Read every value below as a machine-learned estimate of what the stated method would give, not as a calculation or measurement. Some random noise has been added.

For one Fe atom in place of a host Ge atom and a single B interstitial side by side in SiGe, we find the ML-HSE06 neutral complex binding energy to be about 2.7 eV.
For reference, the ML-HSE06 attachment energy (one extra neutral interstitial joining a neutral cluster, positive if bound) for a vacancy with three Sb on neighbouring lattice sites in Ge (Fd-3m) with one Zr atom in an interstitial position attached is 1.7 eV.
What does ML-HSE06 give for the incremental interstitial binding energy of an extra F atom between lattice sites bound to a cluster of four Bi substituted next to a vacancy in Ge (Fd-3m) (remark: all defects neutral)? 0.86 eV.
The table lists the ML-HSE06 total binding energy for the SeAlV complex in silicon (remark: all defects neutral) as about 3.9 eV.
With the ML-HSE06 functional, the pair binding energy (energy of the isolated neutral defects minus that of the neutral pair) for the nearest-neighbour pair of the O_Ge substitutional defect and one Al atom in place of a host Ge atom in Ge works out to 2.1 eV.
The table lists the ML-HSE06 full dissociation energy (cost of separating the cluster into a vacancy and individual dopants, all neutral) for the AlBe3V complex in germanium as 2.3 eV.
